This document contains no calculations or measurements, only machine-learned estimates of what each named method would give. Some random noise has been added.

The ML-HSE06 prediction for the pairwise binding energy of Sr on the Si sublattice adjacent to Pt at a site normally held by Si in silicon (remark: all defects neutral) is 2.1 eV.
ML-HSE06 puts the capture energy (drop in energy on adding one neutral interstitial to the neutral cluster) for the vanadium interstitial added to a complex of one vacancy and two In on adjoining lattice sites in Si at 2.0 eV.
If you need the pair binding energy (energy of the isolated neutral defects minus that of the neutral pair) for the W-on-Zr substitution immediately neighbouring the Au_i defect in ZrSiO4, ML-HSE06 gives 0.6 eV.
If you need the pair binding energy for a single Y vacancy in bixbyite Y2O3 after capturing N at an interstitial site (remark: all defects neutral), ML-HSE06 gives 4.1 eV.
The table lists the ML-HSE06 binding energy for one B atom adsorbed on the sheet next to the Nb adatom in monolayer WS2 (remark: all defects neutral) as 3.2 eV.
Using ML-HSE06, we find that the total neutral-cluster binding energy for a vacant site bordered by two Ga and one P in substitutional positions in Si (Fd-3m) is 4.25 eV.
Result for RuAl(110) on B-ended aluminium diboride-type ZrB2(0001) with a sheet density of 1.3e15 H atoms per cm² trapped beneath the film (remark: not checked against measurements), ML-r2SCAN level, work of adhesion (energy per area to part the interface into relaxed surfaces, leaving the impurity where the energy is lower): 1.4 J/m2.
With the ML-HSE06 functional, the binding energy (cost of moving the two defects far apart, all species neutral) for Au at a site normally held by Si paired with Ag substituting for Ge at nearest-neighbour distance in SiGe, ordered as zinc blende (the real alloy is random) works out to 1.02 eV.
With ML-r2SCAN, the impurity-modified work of separation for Au(111) on Sc2O3(110) (bixbyite structure) with 11.0 B atoms per square nanometre between them (remark: not checked against measurements) is 1.64 J/m².
Using ML-HSE06, we find that the binding energy (separated minus paired, all defects neutral) for interstitial Au and the Mg-on-Si substitution on neighbouring sites in SiGe, ordered as zinc blende (the real alloy is random) is 1.6 eV.
Next is an interface between Cr and SiGe(110) containing an extra Al atom between lattice sites (remark: an idealized interface), where ML-r2SCAN puts the interface segregation energy (lowest-energy interface site minus semiconductor bulk site) at -2.86 eV.
ML-r2SCAN+rVV10 puts the relaxed work of adhesion for Os(0001) on Ga2O3(100) (β-gallia structure) with 0.12 ML of Cl where the two meet (remark: this method failed a lab check: a work of adhesion's change between two substrates) at about 0.4 J/m².
Applied to the Sn(100)/SnO(001) (litharge structure) interface after the addition of C at 2.3 atoms per nm² (remark: not checked against measurements), ML-r2SCAN gives the interfacial work of separation (both surfaces relaxed, impurity retained by the one that binds it more strongly) as 0.24 J/m².
Method: ML-HSE06; property: neutral-pair binding energy; structure: the first-neighbour pair formed by interstitial Zr and Na at an interstitial site in Ge (Fd-3m); value: 0.73 eV.
The value we adopt for the ML-HSE06 interstitial detachment energy (cost of moving the added interstitial far from the cluster, all species neutral) of a vacant site bordered by two B in substitutional positions in Si with the Ti interstitial attached is 4.1 eV.
If ML-HSE06 is used for substitutional Mg on the Si site in the first coordination shell of a single Fe atom replacing Si in Si3N4, the resulting pair stabilization energy (energy saved by combining two neutral defects into a neutral complex) is 1.2 eV.
For the trapping energy (energy released when the neutral cluster binds one more neutral interstitial) for the complex formed when the Cl interstitial joins the Sn2V complex in silicon, the ML-HSE06 value is about 3.20 eV.
